Estimates for ideal, clean interfaces

Q: What does ML-estimated r2SCAN+rVV10 give for β-Ta₂N (11-2-1) covered by body-centered cubic Na (100)?
A: The work of separation is 1.11 J/m².

Q: What does ML-estimated r2SCAN+rVV10 give for hexagonal MoP (0001) covered by rhombohedral MoB₂ (01-12)?
A: The work of separation is 4.74 J/m².

Q: What does ML-estimated r2SCAN+rVV10 give for triclinic HfZrO₄ (001) [baddeleyite (001)] covered by orthorhombic perovskite SrNbO₃ (101) (remark: this method failed a lab check: work of separation)?
A: The work of separation is 1.56 J/m².

Q: What does ML-estimated r2SCAN+rVV10 give for P6322 Ni3N(10-11) on Cmcm TiSi2(021)?
A: The work of separation is 4.23 J/m².

Task: estimate the ML-estimated r2SCAN+rVV10 result for P213 RuSi(100) on I-43d Bi4Ge3O12(100).
Answer: work of separation 1.61 J/m²

Q: What does ML-estimated r2SCAN+rVV10 give for tetragonal ZnF₂ (100) covered by zircon-type ZrSiO₄ (110)?
A: The work of separation is 2.25 J/m².

Task: estimate the ML-estimated r2SCAN+rVV10 result for rhombohedral TlBiTe₂ (01-12) covered by hexagonal MoS₂ (0001).
Answer: work of separation 0.23 J/m²

Task: estimate the ML-estimated r2SCAN+rVV10 result for cubic Mg₂Si (111) covered by hexagonal Ru₇B₃ (0001) (remark: this method failed a lab check: work of separation).
Answer: work of separation 3.22 J/m²

Task: estimate the ML-estimated r2SCAN+rVV10 result for orthorhombic MoO₃ (100) covered by face-centered cubic Pt (111) (remark: this method failed a lab check: work of separation).
Answer: work of separation 0.71 J/m²

Task: estimate the ML-estimated r2SCAN+rVV10 result for tetragonal TeO₂ (101) covered by C54 RuAl₂ (111).
Answer: work of separation 2.15 J/m²

Q: What does ML-estimated r2SCAN+rVV10 give for Fm-3m ThN(100) on P4/nmm BaHI(001) (remark: this method failed a lab check: work of separation)?
A: The work of separation is 0.41 J/m².

Q: What does ML-estimated r2SCAN+rVV10 give for I-42d CaGeN2(001) on P21/c Pb2O3(10-1)?
A: The work of separation is 1.58 J/m².

Task: estimate the ML-estimated r2SCAN+rVV10 result for hexagonal WB₂ (0001) covered by α-Co₂Si (100).
Answer: work of separation 5.57 J/m²

Q: What does ML-estimated r2SCAN+rVV10 give for P63/mmc ScTe(10-11) on Im-3m Na(110)?
A: The work of separation is 0.69 J/m².

Task: estimate the ML-estimated r2SCAN+rVV10 result for CuAu-type NbIr (101) covered by hexagonal MgB₂ (10-11).
Answer: work of separation 3.83 J/m²

Task: estimate the ML-estimated r2SCAN+rVV10 result for rhombohedral IrF₃ (01-12) covered by monoclinic CoGe (100) (remark: this method failed a lab check: work of separation).
Answer: work of separation 1.74 J/m²

Q: What does ML-estimated r2SCAN+rVV10 give for TaN (10-10) (P-6m2) covered by δ-TaNi₃ (100)?
A: The work of separation is 3.13 J/m².

Task: estimate the ML-estimated r2SCAN+rVV10 result for tetragonal Zr₂Si (211) covered by hexagonal AlB₂ (10-12).
Answer: work of separation 3.64 J/m²

Q: What does ML-estimated r2SCAN+rVV10 give for tetragonal NbRu (101) covered by ζ-Fe2N-type W₂C (111)?
A: The work of separation is 4.79 J/m².

Task: estimate the ML-estimated r2SCAN+rVV10 result for cubic PbSe (110) covered by tetragonal Hf₃Ge₂ (100) (remark: this method failed a lab check: work of separation).
Answer: work of separation 2.01 J/m²

Q: What does ML-estimated r2SCAN+rVV10 give for rhombohedral Zr₃O (10-11) covered by tetragonal Pd₄Se (110)?
A: The work of separation is 4.66 J/m².

Task: estimate the ML-estimated r2SCAN+rVV10 result for Re(0001) on TaC(110) (rock salt structure) (remark: this method has passed no lab check, and failed one on pairs that react).
Answer: work of separation 5.58 J/m²

Task: estimate the ML-estimated r2SCAN+rVV10 result for Fm-3m Yb(110) on I-42m Ag2BaGeS4(110) (remark: this method failed a lab check: work of separation).
Answer: work of separation 2.17 J/m²

Q: What does ML-estimated r2SCAN+rVV10 give for P6/mmm LaZn5(0001) on P3221 SiO2(10-10) (remark: this method failed a lab check: work of separation)?
A: The work of separation is 2.71 J/m².